ML estimates for real and hypothetical materials:

Crystal	Theory	Remark	Static dielectric constant
non-crystalline Si0.64Zr0.21Ca0.15O0.98N0.58	ML-r2SCAN	a learned potential made the glass	10.6
amorphous Ga33Ta9Te36Se22	ML-r2SCAN	a learned potential made the glass	15.3
amorphous Hf78Fe22 oxide	ML-r2SCAN	a learned potential made the glass	18.8
amorphous Mg12Se85S3	ML-r2SCAN	a learned potential made the glass	9.1
non-crystalline Al2O3-GeO2 (42.9 mol% Al2O3, balance GeO2)	ML-r2SCAN	a learned potential made the glass	8.6
non-crystalline Nb2O5-doped SiO2 (20.5 mol% Nb2O5)	ML-r2SCAN	a learned potential made the glass	6.93
non-crystalline SrO-doped Y2O3 (21.4 mol% SrO)	ML-r2SCAN	a learned potential made the glass	17.3
amorphous Al40Si30B19Y11 oxide	ML-r2SCAN	a learned potential made the glass	6.73
non-crystalline Te47Si27Ge26	ML-r2SCAN	a learned potential made the glass	17.3
non-crystalline Ta0.62Mg0.38O1.6N0.22	ML-r2SCAN	a learned potential made the glass	17.5
non-crystalline HfO2-Nb2O5-ZrO2 (26.3 mol% ZrO2 and 19.8 mol% Nb2O5, balance HfO2)	ML-r2SCAN	a learned potential made the glass	21.2
non-crystalline Se54As33Sn13	ML-r2SCAN	a learned potential made the glass	16.5
non-crystalline Ta2O5-ZnO-TiO2 (37 mol% Ta2O5 and 16.4 mol% TiO2, balance ZnO)	ML-r2SCAN	a learned potential made the glass	18.8
non-crystalline Al2O3-Y2O3-HfO2-SiO2 (28.1 mol% HfO2, 23.7 mol% SiO2 and 15.6 mol% Y2O3, balance Al2O3)	ML-r2SCAN	a learned potential made the glass	11.6
amorphous Ga35Se57Te8	ML-r2SCAN	a learned potential made the glass	12.3
non-crystalline Al0.79B0.21O1.39N0.07	ML-r2SCAN	a learned potential made the glass	7.6
non-crystalline Si0.54La0.46O0.98N0.53	ML-r2SCAN	a learned potential made the glass	16.4
non-crystalline Se50Sn22Si19Ge9	ML-r2SCAN	a learned potential made the glass	16.8
non-crystalline B2O3-TiO2-SiO2 (31.6 mol% B2O3 and 27.6 mol% SiO2, balance TiO2)	ML-r2SCAN	a learned potential made the glass	7.03
amorphous Ni74Bi26 oxide	ML-r2SCAN	a learned potential made the glass	17.2
non-crystalline Al0.45Hf0.32W0.23O1.34N0.45	ML-r2SCAN	a learned potential made the glass	14.4
non-crystalline BaO/Sc2O3-doped HfO2 (19.4 mol% BaO and 2 mol% Sc2O3)	ML-r2SCAN	a learned potential made the glass	17.2
non-crystalline Si0.71Al0.18Zr0.11O1.12N0.53	ML-r2SCAN	a learned potential made the glass	7.47
non-crystalline Li2O-doped SiO2 (4.2 mol% Li2O)	ML-r2SCAN	a learned potential made the glass	4.17